{"compound": "MoB deposited on N-terminated diamond(110)", "method": "ML-r²SCAN with HSE06 band edges", "remark": "this method failed a lab check", "n-type SBH [eV]": 2.5}
{"compound": "YSb on SiGe(110)", "method": "ML-r²SCAN with HSE06 band edges", "remark": "this method failed a lab check", "n-type SBH [eV]": 0.7}
{"compound": "WN deposited on ZnO(10-10)", "method": "ML-r²SCAN with HSE06 band edges", "remark": "this method failed a lab check", "n-type SBH [eV]": 0.0}
{"compound": "Ti3AlC2 on 3C-SiC(001)", "method": "ML-r²SCAN with HSE06 band edges", "remark": "this method failed a lab check", "n-type SBH [eV]": 0.2}